BaGa2Si2O8 (C2/c, no. 15), Mg substituting for Ga by ML-HSE06 (remark: further charges may be stable) -> (0/1-) CTL above the VBM 1.08 eV
Y4C7 (P2_1/c, no. 14), Al substituting for C by ML-HSE06 (remark: further charges may be stable) -> (0/1-) CTL above the VBM 0.18 eV
Y2Sc2Te3Pt (Cmmm), (331) surface by ML-RPBE -> energy of hydrogen adsorption with the revised Perdew–Burke–Ernzerhof (RPBE) functional -0.47 eV
a-SiO2–P2O5–Al2O3 (63.9 mol% SiO2, 19 mol% P2O5, 17 mol% Al2O3) by ML-r²SCAN+rVV10 (remark: a learned potential made the glass) -> modulus of elasticity in tension 65 GPa